# Predictions of a model fitted to DFT for materials that may not exist

[ML-DFT (r2SCAN)] Al1 O6 Pr3(111) slab (Amm2) (remark: 4f levels left out): ionization energy = 5.5 eV
[ML-r2SCAN+rVV10] O3 Sr1 Ti1(210) slab (P4mm): ionization energy = 5.9 eV